ML-r2SCAN meta-GGA predicts that the interchange of one B atom and one Po atom in Po₂B (I4/mcm) (charge: 0) has a ΔE for site exchange of a nearby atom pair of 3.75 eV.

ML-r2SCAN meta-GGA predicts that Cu and In on each other's sites in CuInO(AsO4) (Pnma) (charge: 0) has a ΔE for site exchange of a nearby atom pair of 1.10 eV.

ML-r2SCAN meta-GGA predicts that the interchange of one Mg atom and one Ti atom in Mg₂TiIr₅Ni₂ (P4/mbm) (charge: 0) has a ΔE for site exchange of a nearby atom pair of 0.05 eV.

ML-r2SCAN meta-GGA predicts that the interchange of one Si atom and one V atom in VCr₂SiB₅ (P2) (charge: 0) has a ΔE for site exchange of a nearby atom pair of 2.69 eV.

ML-r2SCAN meta-GGA predicts that Lu and V on each other's sites in LuVO4 (I41/a) (charge: 0) has a ΔE for site exchange of a nearby atom pair of 4.74 eV.

ML-r2SCAN+rVV10 predicts that the interchange of one Pb atom and one Ga atom in Pb₇GaTe₈ (Fm3̄m) (charge: 0) has a ΔE for site exchange of a nearby atom pair of -0.02 eV.

ML-r2SCAN meta-GGA predicts that the interchange of one Hf atom and one In atom in Hf₂ZrIn (I4/mmm) (charge: 0) has a ΔE for site exchange of a nearby atom pair of 1.13 eV.

ML-r2SCAN meta-GGA predicts that the interchange of one Mg atom and one Ge atom in Mg₁₄V₂Ge₈O₃₅ (I4/mmm) (charge: 0) has a ΔE for site exchange of a nearby atom pair of 0.80 eV.

ML-r2SCAN meta-GGA predicts that the interchange of one Sb atom and one V atom in V₃Sb (Pm3̄n) (charge: 0) has a ΔE for site exchange of a nearby atom pair of 3.05 eV.

ML-r2SCAN meta-GGA predicts that Ga and Pt on each other's sites in Ni2Pt6Ga (C2/m) (charge: 0) has a ΔE for site exchange of a nearby atom pair of 0.64 eV.

ML-r2SCAN meta-GGA predicts that the interchange of one Zr atom and one Cu atom in ZrCu₄Ge₂ (P6̄m2) (charge: 0) has a ΔE for site exchange of a nearby atom pair of 2.45 eV.

ML-r2SCAN meta-GGA predicts that the interchange of one As atom and one Pd atom in PdSn₄As₂ (C2/m) (charge: 0) has a ΔE for site exchange of a nearby atom pair of 1.11 eV.

ML-r2SCAN meta-GGA predicts that the interchange of one Ga atom and one Ag atom in Ca₂Ag₂Ga₃ (C2/m) (charge: 0) has a ΔE for site exchange of a nearby atom pair of 0.18 eV.

ML-r2SCAN meta-GGA predicts that Y and Ru on each other's sites in YRu5 (P6/mmm) (charge: 0) has a ΔE for site exchange of a nearby atom pair of 2.26 eV.

ML-r2SCAN meta-GGA gives the interchange of one Co atom and one Rh atom in Rh₂Co₉ (P2₁/c) (charge: 0) a ΔE for site exchange of a nearby atom pair of -0.08 eV.

ML-r2SCAN+rVV10 gives the interchange of one Tb atom and one Th atom in Tb₆ThSe₈ (C2/m) (charge: 0) a ΔE for site exchange of a nearby atom pair of 0.02 eV.

ML-r2SCAN meta-GGA predicts that the interchange of one Fe atom and one Zr atom in ZrNb₂Fe₅ (R3m) (charge: 0) has a ΔE for site exchange of a nearby atom pair of 1.20 eV.

ML-r2SCAN meta-GGA gives Er and Co on each other's sites in Er2CoSi2 (C2/m) (charge: 0) a ΔE for site exchange of a nearby atom pair of 3.56 eV.

ML-r2SCAN+rVV10 predicts that Pr and Cs on each other's sites in CsPrMoSO8 (Cmcm) (charge: 0) has a ΔE for site exchange of a nearby atom pair of 3.26 eV.

ML-r2SCAN meta-GGA predicts that Pd and Ga on each other's sites in Pd3Ga (Pm-3m) (charge: 0) has a ΔE for site exchange of a nearby atom pair of 0.86 eV.

ML-r2SCAN+rVV10 predicts that F and O on each other's sites in SnPO3F (P21/c) (charge: 0) has a ΔE for site exchange of a nearby atom pair of 0.89 eV.

ML-r2SCAN meta-GGA gives Cu and Zn on each other's sites in Cu2ZnLa2S5 (Cm) (charge: 0) a ΔE for site exchange of a nearby atom pair of 0.16 eV.

ML-r2SCAN meta-GGA gives the interchange of one Zn atom and one Si atom in Fe₅SiZn₂ (I4/mcm) (charge: 0) a ΔE for site exchange of a nearby atom pair of 0.23 eV.

ML-r2SCAN meta-GGA predicts that the interchange of one Au atom and one Ti atom in Ti₃Au (P6₃/mmc) (charge: 0) has a ΔE for site exchange of a nearby atom pair of 1.12 eV.